Task: estimate the ML-r2SCAN+U result for Sn₂UCl₈ (I4/mmm).
Answer: effective hole mass along the crystallographic c axis 6.1 m_0

Task: estimate the ML-DFT (r2SCAN) result for La₂CuScSe₅ (Pnma).
Answer: effective hole mass along the crystallographic c axis 1.48 m_0

Q: What does ML-DFT (r2SCAN) give for YNp₃Ge₆Rh₂O₁₈ (P2₁)?
A: The effective hole mass along the crystallographic c axis is 16.3 m_0.

Q: What does ML-DFT (r2SCAN) give for HfGeO4 (Pbca)?
A: The effective hole mass along the crystallographic c axis is 4.9 m_0.